Within ML-r2SCAN with HSE06 band edges, a Hf3Si2 contact to AlN(0001) (remark: this method failed a lab check) is found to have an n-type SBH of 2.11 eV.
Within ML-r2SCAN with HSE06 band edges, Gd3Si5 on InGaP2(110) (remark: this method failed a lab check; 4f levels left out) is found to have an n-type SBH of 0.71 eV.
an YZn12 contact to InAs(100) was studied in ML-r2SCAN with HSE06 band edges (remark: this method failed a lab check), where its n-type SBH equals -0.49 eV.
a PdBi2 contact to Si(100), with Pt segregation was studied in ML-r2SCAN with HSE06 band edges (remark: this method failed a lab check), where its n-type SBH equals 0.66 eV.